Surrogate-model predictions:

Task: estimate the ML model of the study of a defect (r²SCAN, against HSE06's band edges, with one trapped carrier's self-interaction removed) result for a substitutional La impurity at the Ba site (La_Ba) in cubic NbYBa2O6 (Fm-3m, no. 225) (remark: further charges may be stable).
Answer: defect's formation energy in mid-gap, under the growth that favours it -1.1 eV

Q: What does ML-r²SCAN+D3 give for a-Ge10Sb14Te18Se58 (at.%) (remark: a learned potential made the glass)?
A: The formation energy is -0.1 eV/atom.